Estimates, from a fitted model

Columns: ML-estimated formation enthalpy [eV/atom]; ML-estimated atomic volume Ω [Å³]
AgThSN | -1.46 18.7
Mo2N2O17U2 (No. 14) | -1.94 16.1
ZnH8UO8 (No. 14) | -1.56 9.8
U5Tl3 | -0.03 26
Th5Sb3 | -0.88 30
Cs3AmAs2 | -0.77 42
Ra2TbFe2 | 0.10 34
NiU3O10 | -2.93 14.0
Ac4MnN2O12 | -2.60 13.7
ThGe2O6 | -2.71 13.1